Estimates, from a fitted model

For each compound: ML-estimated bulk modulus [GPa]; ML-estimated indentation hardness [GPa]; ML-estimated heat of formation [eV/atom]
Sr2AlCuF9 67, 4.04, -3.57
BaPtSn 69, 2.96, -0.91
SmIr3 197, 6.5, -0.55
P-31m CaZn2F6 77, 2.51, -3.17
Ca6HfO8 112, 6.9, -3.44
Te1.6In2S1.4 24.3, 1.61, -0.57
CaBiO2Br 44.8, 2.05, -2.10
Al0.61Ga1.39O3 194, 16.0, -2.63